Rough figures, taken from calculations and perturbed at random.

Here the segregation energy per defect for the P-doped Ir Σ11(113) grain boundary with one loose-site substitution per 2-fold cell is given by approximate DFT (r2SCAN) as -0.97 eV.
System: a Σ27(115) CSL boundary in rhodium with an interstitial B atom in void 1; functional: approximate DFT (r2SCAN); segregation energy per defect: -0.7 eV.
Modelling a Σ27(115) grain boundary in Rh with H in hole 2 and P for its tight atom with approximate DFT (r2SCAN), one finds that the segregation energy per defect is about -0.51 eV.
Note on a Σ5(210) GB in Cu with interstitial S at site 1 and substitutional S at the expanded site: segregation energy per defect with approximate r²SCAN (VASP, on a learned potential's structure, mesh ang: 32) is about -1.3 eV.
